1. non-crystalline Ta19.4Sc12.9O67.7: ML-r2SCAN with HSE06's shift (remark: a learned potential made the glass; this method failed a lab check) predicted Tauc optical gap 4.83 eV
2. amorphous Zr81Sn19 oxide: ML-r2SCAN with HSE06's shift (remark: a learned potential made the glass; this method failed a lab check) predicted Tauc optical gap 4.64 eV
3. amorphous Zr39Sn35Ag26 oxide: ML-r2SCAN with HSE06's shift (remark: a learned potential made the glass; this method failed a lab check) predicted Tauc optical gap 3.28 eV
4. amorphous Mo90Nb10 oxynitride with 50% N: ML-r2SCAN with HSE06's shift (remark: a learned potential made the glass; this method failed a lab check) predicted Tauc optical gap 2.82 eV
5. non-crystalline Ti19.1Ta6.3P5.9O68.7: ML-r2SCAN with HSE06's shift (remark: a learned potential made the glass; this method failed a lab check) predicted Tauc optical gap 4.19 eV
6. non-crystalline Zr34.6Hf6.6O11.8N47.1: ML-r2SCAN with HSE06's shift (remark: a learned potential made the glass; this method failed a lab check) predicted Tauc optical gap 2.67 eV
7. amorphous Si55B45 oxynitride with 73% N: ML-r2SCAN with HSE06's shift (remark: a learned potential made the glass; this method failed a lab check) predicted Tauc optical gap 4.51 eV
8. amorphous Sn58In31Ga11 oxide: ML-r2SCAN with HSE06's shift (remark: a learned potential made the glass; this method failed a lab check) predicted Tauc optical gap 2.20 eV
9. non-crystalline Zr20.9Si9.7Na5.4O64: ML-r2SCAN with HSE06's shift (remark: a learned potential made the glass; this method failed a lab check) predicted Tauc optical gap 5.41 eV
10. amorphous Nb37Pb26Ge19Al18 oxide: ML-r2SCAN with HSE06's shift (remark: a learned potential made the glass; this method failed a lab check) predicted Tauc optical gap 4.12 eV
11. amorphous Ta83Zr17 oxide: ML-r2SCAN with HSE06's shift (remark: a learned potential made the glass; this method failed a lab check) predicted Tauc optical gap 4.69 eV
12. non-crystalline Ta12.5Y10.6Hf9.9O67: ML-r2SCAN with HSE06's shift (remark: a learned potential made the glass; this method failed a lab check) predicted Tauc optical gap 4.98 eV
13. non-crystalline Si37.6Al3.3O17.1N42: ML-r2SCAN with HSE06's shift (remark: a learned potential made the glass; this method failed a lab check) predicted Tauc optical gap 4.89 eV
14. non-crystalline Zr29.6Pb5.6O64.8: ML-r2SCAN with HSE06's shift (remark: a learned potential made the glass; this method failed a lab check) predicted Tauc optical gap 4.22 eV
15. non-crystalline Hf17.5Ta8.9Si5.4O68.2: ML-r2SCAN with HSE06's shift (remark: a learned potential made the glass; this method failed a lab check) predicted Tauc optical gap 5.04 eV
16. non-crystalline tin-silicon-arsenic-selenium (31 at.% Sn, 8 at.% Si, 34 at.% As and 27 at.% Se): ML-r2SCAN with HSE06's shift (remark: a learned potential made the glass; this method failed a lab check) predicted Tauc optical gap 0.57 eV
17. non-crystalline Al16La13Sn9.2O61.8: ML-r2SCAN with HSE06's shift (remark: a learned potential made the glass; this method failed a lab check) predicted Tauc optical gap 4.44 eV
18. non-crystalline gallium-tellurium-selenium (9 at.% Ga, 77 at.% Te and 14 at.% Se): ML-r2SCAN with HSE06's shift (remark: a learned potential made the glass; this method failed a lab check) predicted Tauc optical gap 0.60 eV
19. non-crystalline tungsten-germanium-tellurium-selenium (8 at.% W, 26 at.% Ge, 29 at.% Te and 37 at.% Se): ML-r2SCAN with HSE06's shift (remark: a learned potential made the glass; this method failed a lab check) predicted Tauc optical gap 0.98 eV
20. amorphous Ge13S58Se20Te9: ML-r2SCAN with HSE06's shift (remark: a learned potential made the glass; this method failed a lab check) predicted Tauc optical gap 1.72 eV
21. non-crystalline lanthanum-indium-tellurium-sulfur (44 at.% La, 14 at.% In, 12 at.% Te and 30 at.% S): ML-r2SCAN with HSE06's shift (remark: a learned potential made the glass; this method failed a lab check) predicted Tauc optical gap 2.04 eV
22. non-crystalline B32.8La4.8Y2.4O60: ML-r2SCAN with HSE06's shift (remark: a learned potential made the glass; this method failed a lab check) predicted Tauc optical gap 6.84 eV
23. amorphous Hf70Y26Ni4 oxide: ML-r2SCAN with HSE06's shift (remark: a learned potential made the glass; this method failed a lab check) predicted Tauc optical gap 5.16 eV
24. amorphous Si44Li29Y27 oxide: ML-r2SCAN with HSE06's shift (remark: a learned potential made the glass; this method failed a lab check) predicted Tauc optical gap 6.40 eV